ML estimates for possibly hypothetical materials:

ML-hybrid DFT (HSE06) predicts that CaYSeS [R3m, No. 160] has a predicted bandgap energy of 0.00 eV.
ML-hybrid DFT (HSE06) gives IrTe7P32 [P1, No. 1] a predicted bandgap energy of 0.45 eV.